Estimates, from a fitted model

For each compound: ML-estimated elastic constant C33 [GPa]; ML-estimated bulk modulus [GPa]; ML-estimated enthalpy of formation [eV/at.]
tetragonal As1 Pd1 Pt4 Zn1 (P4/mmm), 284 192 -0.36
Mg0.042Zn0.014Hf0.056In0.888N, 224 135 -0.24
Br5 Si3, 29.4 11.2 -0.76
C4 O4 Rb2 Zn1, 58 34.6 -1.1
Ca-Cd-Pt compound CaCd₂Pt₄, 231 140 -0.52
Ca1 F1 I1, 20.7 24.4 -3.0
H₁.₂₅F₀.₇₅, 14.8 6.7 -1.2
MnSi2 (P63/mmc), 346 150 -0.26
PS2, 39.7 13.0 -0.31
Zn-Tl compound Zn₀.₂Tl₀.₈, 57 34.1 0.01
Ag₃Sb₀.₇In₀.₃S₃, 42.4 31.5 -0.24
Sc-Mg compound Sc₀.₈Mg₀.₂, 81 52 -0.11
zirconium lead oxide (ZrPbO₄), 258 172 -2.4